Estimates for ideal, clean interfaces

[ML-predicted r²SCAN+rVV10] R-3m TlBiS2(10-14) on C2/m Al2O3(100): work of interfacial separation = 0.45 J/m^2
[ML-predicted r²SCAN+rVV10] Fm-3m Ni(100)/Pm-3m CuAu3(110): work of interfacial separation = 3.37 J/m^2
[ML-predicted r²SCAN+rVV10] P6_3/mmc AuSn(0001)/Fd-3m YRh2(110): work of interfacial separation = 3.17 J/m^2
[ML-predicted r²SCAN+rVV10] Fm-3m Co(100)/P2_13 CoSi(100): work of interfacial separation = 3.8 J/m^2
[ML-predicted r²SCAN+rVV10] P6_3/mmc Ti2AlN(0001)/P-31m Li2ZrF6(10-10) (remark: this method failed a lab check: work of separation): work of interfacial separation = 0.58 J/m^2
[ML-predicted r²SCAN+rVV10] R-3c Cr2O3(0001)/Fm-3m NaBr(100): work of interfacial separation = 0.8 J/m^2
[ML-predicted r²SCAN+rVV10] Fm-3m MnO(100)/Fm-3m SnF3(100): work of interfacial separation = 0.83 J/m^2
[ML-predicted r²SCAN+rVV10] Immm LiC(011)/P4_2/mnm ZnF2(100): work of interfacial separation = 0.74 J/m^2
[ML-predicted r²SCAN+rVV10] P6_3/mmc WB2(0001)/R-3c Ga2O3(10-11) (remark: this method failed a lab check: work of separation): work of interfacial separation = 3.54 J/m^2
[ML-predicted r²SCAN+rVV10] Cmmm Ta5B6(010)/Pm-3m PrHg(110): work of interfacial separation = 2.96 J/m^2
[ML-predicted r²SCAN+rVV10] CuZn(110) on TaN-ended TaN(11−21) (ε-TaN structure) (remark: this method has passed no lab check, and failed one on pairs that react): work of separation (WoS) = 2.47 J/m^2
[ML-predicted r²SCAN+rVV10] P6222 NbGe2(0001) on P-3m1 Ba5Nb4O15(0001) (remark: this method failed a lab check: work of separation): work of interfacial separation = 0.82 J/m^2
[ML-predicted r²SCAN+rVV10] Fm-3m Rh(111)/I-42m Zr3GeO8(101) (remark: this method failed a lab check: work of separation): work of interfacial separation = 1.56 J/m^2
[ML-predicted r²SCAN+rVV10] Fm-3m Pb(111)/Pm-3m Sc3InN(111): work of interfacial separation = 1.88 J/m^2
[ML-predicted r²SCAN+rVV10] P-421m BaS3(001) on Pna21 BeSiN2(010): work of interfacial separation = 0.81 J/m^2
[ML-predicted r²SCAN+rVV10] Pbam Ca2SnO4(101)/P2_13 RuGe(110): work of interfacial separation = 1.03 J/m^2
[ML-predicted r²SCAN+rVV10] Pm-3m Cu3Au(100)/P6_3/mmc Ti3Al(10-10): work of interfacial separation = 3.86 J/m^2
[ML-predicted r²SCAN+rVV10] Fm-3m Ni(111) on R-3c InF3(01-12) (remark: this method failed a lab check: work of separation): work of interfacial separation = 0.97 J/m^2
[ML-predicted r²SCAN+rVV10] P-62m Pd2Ge(11-21)/Ibam SiSe2(100) (remark: this method failed a lab check: work of separation): work of interfacial separation = 0.44 J/m^2
[ML-predicted r²SCAN+rVV10] P6/mmm MgB2(10-11) on Pm-3m NdCd(110): work of interfacial separation = 2.12 J/m^2
[ML-predicted r²SCAN+rVV10] Ccce AuSn4(001)/F-43m InP(110) (remark: this method failed a lab check: work of separation): work of interfacial separation = 0.89 J/m^2
[ML-predicted r²SCAN+rVV10] P-6m2 TaN(10-11)/R-3m Y2C(0001): work of interfacial separation = 2.55 J/m^2
[ML-predicted r²SCAN+rVV10] P-3m1 Ag2F(10-10)/P2_12_12_1 BaSiO3(001) (remark: this method failed a lab check: work of separation): work of interfacial separation = 1.07 J/m^2
[ML-predicted r²SCAN+rVV10] Pm-3m NbO(110) on P42/mnm GeO2(100) (remark: this method failed a lab check: work of separation): work of interfacial separation = 1.85 J/m^2
[ML-predicted r²SCAN+rVV10] Pm-3m TmAu(100)/Fm-3m NbC(100): work of interfacial separation = 2.72 J/m^2
[ML-predicted r²SCAN+rVV10] P6/mmm LaGa2(10-11)/R-3m PtCoO2(01-12): work of interfacial separation = 2.21 J/m^2
[ML-predicted r²SCAN+rVV10] Si-ended W5Si3(110)–La(001) interface (remark: this method has passed no lab check, and failed one on pairs that react): work of separation (WoS) = 2.71 J/m^2
[ML-predicted r²SCAN+rVV10] P6_3/mmc Cd(10-10)/Fm-3m CrN(100) (remark: this method failed a lab check: work of separation): work of interfacial separation = 0.99 J/m^2
[ML-predicted r²SCAN+rVV10] I4/mmm ZrH2(112)/Pnma SrZrO3(001) (remark: this method failed a lab check: work of separation): work of interfacial separation = 1.99 J/m^2
[ML-predicted r²SCAN+rVV10] Pm-3m ScAl3(100) on Fm-3m NbC(100): work of interfacial separation = 1.91 J/m^2
[ML-predicted r²SCAN+rVV10] F-43m ZnTe(111)A/R-3m Bi2Te3(0001): work of interfacial separation = 0.35 J/m^2
[ML-predicted r²SCAN+rVV10] Pmmn Cu3Sn(001)/Pnma Cs2S(001) (remark: this method failed a lab check: work of separation): work of interfacial separation = 0.69 J/m^2